## O3TaZn (102) surface in P-1
ML-r²SCAN results
surface formation energy: 0.68 J/m^2

## BaSi2 (110) surface in Pnma
ML-r²SCAN results
surface formation energy: 0.54 J/m^2

## Rh15Te16 (100) surface in P2/m
ML-r²SCAN results
surface formation energy: 0.51 J/m^2

## Al2GaN3 (11-20) surface in P3m1
ML-r²SCAN results
surface formation energy: 2.34 J/m^2